Surrogate-model predictions

TiAl (101)/WO3 (010) was studied in ML-estimated r2SCAN+rVV10 (remark: this method failed a lab check: a work of adhesion's change between two substrates), where its work of interfacial separation per unit area equals 2.69 J/m².

Within ML-estimated r2SCAN+rVV10, Pm-3m Sc3InN(110) on Fm-3m ThGe(100) is found to have an interface separation energy of 1.7 J/m².

Within ML-estimated r2SCAN+rVV10, Pnma Mg2SiO4(010) on P212121 Ag2GeO3(010) is found to have an interface separation energy of 1.84 J/m².

tetragonal HfO2 (001) on top of K3OI (110) was studied in ML-estimated r2SCAN+rVV10, where its interface separation energy equals 0.36 J/m².